| formula | theory | GB segregation free energy [eV] |
|---|---|---|
| Mo with Cl in solid solution (750 K) | ML-r2SCAN | -2.2 |
| Al with Pd in solid solution (750 K) | ML-r2SCAN | -0.4 |
| Ga impurity in HCP Co at T = 500 K | ML-r2SCAN | -0.2 |
| Ir with Y in solid solution (700 K) | ML-r2SCAN | -1.5 |